Learned estimates of DFT results for real and hypothetical materials (not simulated directly):

We ran ML-r2SCAN+rVV10 on P(ZrO3)F (P21/m) and found that its estimated Eg is 3.43 eV.
We ran ML-r2SCAN on the GeMoPb (10-1) surface (No. 12) and found that its E_vac − EF is 4.19 eV.
When Zn solute in hcp Co at 650 K is calculated with ML-r2SCAN, the Gibbs energy of GB segregation is -0.13 eV.
We ran ML-r2SCAN+rVV10 with HSE06 band edges on 1L-phosphorene in contact with VS₂ (remark: this method failed a lab check) and found that its n-type barrier height is 1.28 eV.